Approximate values from a learned model for materials that may not exist (not simulated directly)

We ran ML-r2SCAN+rVV10, against HSE06's band edges on interstitial F in Zr3Pt3Sb4 in I-43d and found that its depth of the defect's deepest level from the nearer band edge is 0.306 eV.
When K on the Ba site (KBa) in barium telluride BaTe in F4̄3m is calculated with ML-r2SCAN+rVV10, against HSE06's band edges, the depth of the defect's deepest level from the nearer band edge is 0.72 eV.